Estimated by a model fitted to DFT

* Pd(111) deposited on ZnGa2O4(001): ML-r2SCAN+rVV10 (remark: this method failed a lab check: a work of adhesion's change between two substrates) work of separation 1.4 J/m²
* Fd-3m MgCu2(111) on I4/mcm Ta5Ge3(110): ML-r2SCAN+rVV10 work of separation 3.5 J/m²
* WN(10-10) on ZrIr3(111): ML-r2SCAN+rVV10 work of separation 2.6 J/m²
* Co(0001) deposited on IrSi(011): ML-r2SCAN+rVV10 (remark: this method has passed no lab check, and failed one on pairs that react) work of separation 3.5 J/m²
* Cu3Au(100) on hexagonal MoTe2(0001): ML-r2SCAN+rVV10 (remark: this method failed a lab check: work of separation) work of separation 1.2 J/m²
* P6/mmm YSi2(10-11) on P-3m1 Pr2O2Se(0001): ML-r2SCAN+rVV10 (remark: this method failed a lab check: work of separation) work of separation 1 J/m²
* P4/mmm NbRu(101) on P42/mmc PtS(101): ML-r2SCAN+rVV10 (remark: this method failed a lab check: work of separation) work of separation 3.1 J/m²
* SnF3(100) on Li3TaO4(001): ML-r2SCAN+rVV10 work of separation 0.6 J/m²
* NiMnSb(110) on BaZrO3(110): ML-r2SCAN+rVV10 (remark: this method failed a lab check: work of separation) work of separation 1.9 J/m²
* Al(001) deposited on Ti-terminated Ti5Si3(10−11): ML-r2SCAN+rVV10 (remark: this method has passed no lab check, and failed one on pairs that react) work of separation 3 J/m²
* Fm-3m ScS(100) on Fm-3m CaO(100): ML-r2SCAN+rVV10 (remark: this method failed a lab check: work of separation) work of separation 0.5 J/m²
* Pt(111) on YScO3(110): ML-r2SCAN+rVV10 (remark: this method failed a lab check: work of separation) work of separation 1.5 J/m²
* NiB(111) on NiMnSb(110): ML-r2SCAN+rVV10 work of separation 2.6 J/m²
* NaYS2(0001) on GaP(111)A: ML-r2SCAN+rVV10 work of separation 0.7 J/m²
* SrGa4(112) on Ag(110): ML-r2SCAN+rVV10 work of separation 1.6 J/m²
* Pm-3m ZrRu(111) on Pbcn W2C(010): ML-r2SCAN+rVV10 work of separation 5 J/m²
* KSmS2(10-11) on SnO2(100): ML-r2SCAN+rVV10 work of separation 0.7 J/m²
* TiSi2(010) [Cmcm] on SrHfO3(010): ML-r2SCAN+rVV10 (remark: this method failed a lab check: work of separation) work of separation 1.6 J/m²
* Zr3AlN(021) on PdSe2(001): ML-r2SCAN+rVV10 (remark: this method failed a lab check: work of separation) work of separation 2.7 J/m²
* Pnma Cr3C2(001) on P-3m1 Cs2PtC2(10-10): ML-r2SCAN+rVV10 (remark: this method failed a lab check: work of separation) work of separation 0.8 J/m²
* BeF2(10-11) on LiI(100): ML-r2SCAN+rVV10 work of separation 0.6 J/m²
* PdCoO2(01-12) on Ti(10-10): ML-r2SCAN+rVV10 work of separation 4.8 J/m²
* I4/mmm Pt2Si(112) on Pmmn RuB2(110): ML-r2SCAN+rVV10 work of separation 3.4 J/m²
* NiSi2(110) on In(110): ML-r2SCAN+rVV10 work of separation 1.2 J/m²